Crystal; Symmetry; Case; Functional; Result
NpAu2Ge2; I4/mmm; -; ML-r2SCAN meta-GGA; maximum local spin magnetic moment μ_spin within a sphere 3.99 μB
CuFe₂Mn; No. 139; -; ML-r2SCAN meta-GGA; ρ × λ (worst axis) 12.1 ×10⁻¹⁶ Ω m²
BaGa₅Ru₄; No. 71; -; ML-r2SCAN meta-GGA; Debye characteristic temperature 314 K
Al₄Co₂NiPd₃Pt; No. 12; -; ML-r2SCAN meta-GGA; absolute spin polarisation at the Fermi level 1.3 %
half-Heusler NbRhSn; -; -; ML-r2SCAN meta-GGA; electron effective mass including polaronic renormalisation 0.281 mₑ
AgAlSnTe₄; No. 47; -; ML-r²SCAN and r²SCAN+rVV10; real part of the refractive index 3.17
Sr2CdO2Cl2; C2/m; -; ML-r²SCAN+rVV10 and r²SCAN; Eb (electron polaron) 95 meV
CoIn₂IrY₈Zn₄; No. 6; -; ML-r2SCAN meta-GGA; real part of the dielectric constant at a wavelength of 633 nm -0.2
Nb₃Sb; No. 62; -; ML-DFT-LDA; DOS(EF) 0.376 per eV per atom
C₅Hf₂Sc₄; No. 10; -; ML-r2SCAN meta-GGA; ε2 at 1.5 eV excluding the intraband (Drude) term 15.4
BaSn2O3; Pcca; -; ML-r²SCAN+rVV10 shifted to the HSE06 gap; direct absorption onset at α = 1 μm⁻¹ 2.71 eV
AgF₆GaRa; No. 149; -; ML-r²SCAN shifted to the HSE06 gap; direct absorption onset at α = 10 μm⁻¹ 8.21 eV
Pr₂O₂S(0001) on CuInSe₂(110); -; -; ML-r²SCAN+rVV10; interface dipole barrier -1.04 eV
AlCd₂LiS₄; No. 121; -; ML-r²SCAN shifted to the HSE06 gap; direct optical absorption coefficient α at λ = 589 nm 0.0 per μm
RbK2GdTa2O8; P-3m1; -; ML-r2SCAN meta-GGA; me* (∥ ab) 0.56 mₑ
As₂CrCsO₇; No. 14; T = 300 K; ML-r²SCAN+U; median free path of the heat carriers 17.5 nm
AsCdInS; No. 160; -; ML-HSE06 hybrid DFT; below-gap reflectance 0.225
C₃₀H₃₀La₂N₂O₁₆; No. 2; -; ML-r²SCAN+rVV10; stiffness coefficient c66 10.9 GPa
Zn5In15Sn4; P-62m; -; ML-r2SCAN meta-GGA; T_vis of a 10 nm film 12.5 %
As₂Bi₂Cu₃HfK; No. 12; -; ML-r²SCAN+rVV10; absorptance averaged over the solar spectrum in the opaque limit 52.5 %
Ni₄O₈Sr; No. 166; (101̄4) surface; ML-r²SCAN+U; predicted surface band gap 0.32 eV
MnNiO₈P₂; No. 48; -; ML-r²SCAN+U; logarithmic volume derivative of the magnetic moment 0.23
C₂₇PdPt₂₆; No. 216; -; ML-r2SCAN meta-GGA; DOS(EF) 0.299 per eV per atom
Lu₅NS₄; No. 87; -; ML-r2SCAN meta-GGA; ε2 at 0.75 eV excluding the intraband (Drude) term 21.1
Fe₄GeLa₅SnSr₅; No. 1; -; ML-r2SCAN meta-GGA; transverse acoustic velocity 1.76 km s⁻¹
La8Zn16Ga4CuAu3; P31m; -; ML-r2SCAN meta-GGA; best-axis ρλ 22.9 ×10⁻¹⁶ Ω m²
LaZr4Ga3SiPt3; R-3m; -; ML-r2SCAN meta-GGA; bulk modulus 122 GPa
CsK2RbS2; P212121; -; ML-r²SCAN+rVV10; Debye characteristic temperature from the first moment of the phonon spectrum 212 K
Mg₃OSi; No. 221; -; ML-r2SCAN meta-GGA; universal anisotropy index A^U 0.102
AsNb₄Tc; No. 124; -; ML-r2SCAN meta-GGA; phonon free energy at 50 K 31.8 meV atom⁻¹
Ge3SeP2; C2/m; -; ML-r2SCAN meta-GGA; ρ_calc 4.20 g/cm³
MoP₂Ti; No. 164; -; ML-r2SCAN meta-GGA; imaginary relative permittivity (2nk) at 633 nm 23.1